* rhombohedral LaBe3Sb3 (lanthanum beryllium antimonide) (space group R-3, rhombohedral), (11-23) slab: an ML model of the study of adsorption in HSE06+D4 (starting from r2SCAN's structures) energy change on hydrogen adsorption using the HSE06 hybrid functional with Grimme's D4 dispersion 0.38 eV
* BaPdAg3 (space group I4mm), (100) surface: ML-DFT (r2SCAN) r²SCAN adsorption energy of H -0.28 eV
* trigonal Sc2MgB3 (scandium magnesium boride) (space group P-3m1, trigonal), (10-11) slab: ML-RPBE ΔE_H (RPBE) -0.95 eV
* trigonal CN2Th3 (02-27) (space group P-3m1, trigonal): an ML model of the study of adsorption in HSE06 (starting from r2SCAN's structures) hybrid-DFT (HSE06) adsorption energy for *H -0.71 eV
* tetragonal Sc-Mg-Cu compound Sc2MgCu2 (001) (space group P4/mbm, tetragonal): an ML model of the study of adsorption in HSE06+D4 (starting from r2SCAN's structures) energy change on hydrogen adsorption using the HSE06 hybrid functional with Grimme's D4 dispersion -1.00 eV
* orthorhombic Mg-Pd-In compound Mg4PdIn2 (021) (space group Cmmm, orthorhombic): ML-RPBE ΔE_H (RPBE) -0.03 eV
* triclinic Na3MgMn2O6 (sodium magnesium manganese oxide) (space group P1, triclinic), (11-1) slab: ML-RPBE ΔE_H (RPBE) -0.50 eV
* trigonal Mo3O6Pt3S8W (0001) (space group P312, trigonal): ML-RPBE ΔE_C (RPBE) 4.79 eV
* orthorhombic Cu7Se4 (copper selenide) (space group P2_12_12, orthorhombic), (001) slab: ML-RPBE ΔE_C (RPBE) 4.00 eV
* orthorhombic Zn2Sc2O5 (zinc scandium oxide) (space group Pnma, orthorhombic), (101) slab: ML-DFT (r2SCAN) r²SCAN adsorption energy of NH3 -1.21 eV
* monoclinic Hf5MoN5 (hafnium molybdenum nitride) (space group C2/m, monoclinic), (31-2) slab: ML-RPBE OH adsorption energy (RPBE) -1.37 eV
* orthorhombic Dy-Ni-Sn compound DyNiSn (101) (space group Pnma, orthorhombic): ML-RPBE ΔE_H (RPBE) -0.71 eV
* rhombohedral Ba2Bi4O2TlY3 (11-23) (space group R3m, rhombohedral): an ML model of the study of adsorption in HSE06+D4 (starting from r2SCAN+rVV10's structures) energy change on oxygen adsorption using the HSE06 hybrid functional with Grimme's D4 dispersion -0.75 eV
* tetragonal Mn-Fe-Co compound Mn2FeCo (100) (space group P4mm, tetragonal): an ML model of the study of adsorption in HSE06 (starting from r2SCAN's structures) hybrid-DFT (HSE06) adsorption energy for *O -1.16 eV
* Cr3Si2N6 (space group R-3m), (0001) surface: ML-RPBE ΔE_N (RPBE) 2.81 eV
* rhombohedral La-Ir compound La3Ir2 (01-18) (space group R-3m, rhombohedral): ML-RPBE ΔE_H (RPBE) -0.53 eV
* monoclinic samarium stannate (001) (space group P2_1, monoclinic): ML-DFT (r2SCAN) r²SCAN adsorption energy of H -0.44 eV
* Se3AgSn3 (space group C2/m), (110) surface: ML-DFT (r2SCAN) r²SCAN adsorption energy of F -0.39 eV
* Mg3Ta2N4 (space group R-3m), (01-12) surface: an ML model of the study of adsorption in HSE06+D4 (starting from r2SCAN's structures) energy change on chlorine adsorption using the HSE06 hybrid functional with Grimme's D4 dispersion -2.80 eV
* orthorhombic GeSi4Th3 (010) (space group Amm2, orthorhombic): ML-RPBE CO adsorption energy (RPBE) -0.96 eV
* orthorhombic La3CuO6 (lanthanum copper oxide) (space group Cmc2_1, orthorhombic), (010) slab: an ML model of the study of adsorption in HSE06+D4 (starting from r2SCAN's structures) energy change on hydrogen adsorption using the HSE06 hybrid functional with Grimme's D4 dispersion -2.02 eV
* monoclinic Ca2Pd6Sb (calcium palladium antimonide) (space group C2/m, monoclinic), (110) slab: ML-RPBE ΔE_C (RPBE) 2.72 eV
* tetragonal Th-Pt-Zr compound Th2Pt2Zr (110) (space group P4/mbm, tetragonal): ML-BEEF-vdW, on RPBE's structures CO adsorption energy (BEEF-vdW) -2.35 eV
* cubic Au-Al compound AuAl4 (110) (space group Im-3m, cubic): ML-RPBE ΔE_H (RPBE) -0.09 eV